Estimates, from a fitted model

For each compound: ML-estimated band gap [eV]; ML-estimated Young's modulus [GPa]; ML-estimated highest phonon frequency [cm^-1]; ML-estimated atomic volume [Å³]
Ta$_2$Cl$_3$ 1.24 45.4 355 22.8
LaGdC2O5 4.80 99 1423 13.21
Ca$_{0.75}$Sr$_{0.25}$La$_2$S$_4$ 2.68 84 331 23.7
F-43m InP0.3Sb0.7 0.29 62 293 31.3
Hg3SeS2 0.67 42.1 291 25.9
RbSiBiSe$_4$ 1.58 27.9 456 30.0
Sr3TbNdO6 4.71 139 596 16.37
Ba$_5$N$_6$Ti$_2$ 1.76 82 748 20.1